Within ML-DFT (r2SCAN), a (170)-oriented orthorhombic Ba2Sc6BiP5 surface in No. 63 is found to have a work function of 3.11 eV.

Within ML-DFT (r2SCAN), W–Al–O–N glass (19.8 at.% W, 14.4 at.% Al, 35.5 at.% O and 30.3 at.% N) (remark: a learned potential made the glass) is found to have a zero-frequency dielectric constant of 14.0.